Please note that all values here are machine-learned estimates of the indicated method's results, not actual calculations or measurements. Some random noise has been added.

The entry for N on a host lattice site at the interface that Si(110) forms with Al (fcc) (remark: an idealized interface) records the ML-r2SCAN interfacial segregation energy as about -2.8 eV.
For the amorphous Y0.9Hf0.1O1.55/SiGe3(001) interface with the P-on-Si substitution (remark: an idealized interface; a learned potential made the glass), the ML-r2SCAN energy of segregation (dopant at the optimal interface site minus dopant in the semiconductor) is about -0.61 eV.
At the ML-r2SCAN level, the relaxed separation work for Mo(110) on X1 oxyorthosilicate-type La2SiO5(100) with an amount of B equivalent to 0.53 ML trapped beneath the film (remark: not checked against measurements) is 0.81 J/m².
As for the Sb-on-O substitution with substitutional Si on the La site as its nearest neighbour in hexagonal La2O3, the neutral binding energy (referenced to the two isolated neutral defects, positive if pairing is favoured) with ML-HSE06 comes out at 3.8 eV.
What does ML-r2SCAN give for the best-site segregation energy of a single Al atom replacing Ge sitting between the TiGe2 film and the Ge(111) surface (remark: an idealized interface)? about -0.3 eV.
Estimated interfacial segregation energy (energy at the preferred interface site, taking the semiconductor interior as zero) for the ZrW2/Si(001) interface with one Bi atom in place of a host Si atom (remark: an idealized interface) (ML-r2SCAN): -1.5 eV.
According to ML-HSE06, the pairing energy (isolated neutral defects minus neutral pair, positive if bound) for one Nb atom in an interstitial position adjacent to an interstitial Li atom in silicon equals 0.9 eV.
System: the Hf interstitial attached to a single As3V defect in germanium; functional: ML-HSE06; sequential binding energy (energy with which the preformed neutral cluster holds one further neutral interstitial): about 2.9 eV.
We report the ML-r2SCAN+rVV10 impurity-modified work of separation for CrB-type VB(111) coated with Sc(0001), with a sheet density of 2.3e14 H atoms per cm² at the boundary (remark: this method has passed no lab check, and failed one on pairs that react) as about 3.63 J/m².
The ML-r2SCAN number for the relaxed work of separation (impurity left on the energetically preferred surface) of the Pt(111)/Ga2O3(100) (β-gallia structure) boundary decorated with N at an areal density of 5.7 nm^-2 (remark: not checked against measurements) is 0.1 J/m².
If you need the segregation energy (best interface site versus semiconductor bulk, negative values favour pile-up) for an interstitial H atom at the interface of Si(001) with an overlayer of amorphous Al0.6Ti0.4O1.7 (remark: an idealized interface; a learned potential made the glass), ML-r2SCAN gives -0.80 eV.
